SnFe9Mg17Sr (No. 194) was studied in ML-r2SCAN, where its estimated band gap equals 0.0 eV. NiSbAs (No. 198) was studied in ML-HSE06, where its estimated band gap equals 0.0 eV. Within ML-r2SCAN with HSE06 band edges, interstitial O (O_{i}) in VLiK2O4 (No. 14) (growth conditions giving the lowest defect formation energy) (remark: further charges may be stable) is found to have a formation energy with Fermi level in mid gap of 1.9 eV. Within ML-r2SCAN+rVV10, Ga2Ni2Se5 (0001) (No. 164) is found to have an ionization potential of 4.8 eV. a Fm-3m NaF(100)/R-3m RbHoSe2(0001) stack, fit 2 was studied in ML-r2SCAN+rVV10 with HSE06 band edges (remark: 4f levels left out), where its valence offset (film less substrate) equals -6.2 eV. The (101) surface of RbGdI3 (P2) (from the bulk band edges) was studied in ML-HSE06, where its ionization potential equals 3.7 eV. Within ML-r2SCAN, Ba4KTe3S2 (No. 166) is found to have a bulk modulus of 29 GPa. Within ML-DD-RSH-CAM, Sb on Ga's site in AlInGa2Sb4 (P-4m2) (remark: further charges may be stable) is found to have a transition level above valence band (+1/0) of 0.8 eV.